Machine-learning estimates, not calculations

Within estimated r2SCAN+rVV10, CrB-type NiB(010)/B2 HoRh(100) is found to have a work of separation of 3.81 J/m². Within estimated r2SCAN+rVV10, orthorhombic BaAg2(011)/1T'-MoTe2(001) is found to have a work of separation of 0.89 J/m². Within estimated r2SCAN+rVV10, Fd-3m ZrW2(111) on Pnma GdAlO3(110) (remark: this method failed a lab check: work of separation) is found to have a work of separation of 2.49 J/m². Within estimated r2SCAN+rVV10, Pm-3m HoHg(100) on C2/c NdB3O6(10-1) (remark: this method failed a lab check: work of separation) is found to have a work of separation of 1.79 J/m².